Approximate values from a learned model for materials that may not exist

| Crystal | Space group | Theory | Mean plasma frequency [eV] |
|---|---|---|---|
| ordered PdTe1.5Se0.5 | P-3m1 | ML-r2SCAN+rVV10, from the Fermi surface | 4.53 |